Surrogate-model predictions

According to ML-predicted HSE06, W on Hf's site next to a vacancy of O in HfO2 (Pca21) has a binding energy (positive if they attract) (W_Hf(-2) + v_O(0) → W_Hf–v_O(-2)) of 1.58 eV.